Rough figures, taken from calculations and perturbed at random

At the approximate HSE06 level, the Sn_Hf substitutional defect paired with C substituting for O at nearest-neighbour distance in monoclinic HfO2 shows a binding energy of the -2 complex of 0.74 eV.
At the approximate HSE06 level, the nearest-neighbour configuration of Cl at a site normally held by C and a single O interstitial in 4H-SiC shows a binding energy (positive if they attract) (Cl_C(+1) + O_i(0) → Cl_C–O_i(+1)) of 2.87 eV.
At the approximate HSE06 level, the nearest-neighbour pair of interstitial N and Mn on the Ga sublattice in wurtzite GaN shows an association energy for Mn_Ga(-1) + N_i(+1) → Mn_Ga–N_i(0) of 1.24 eV.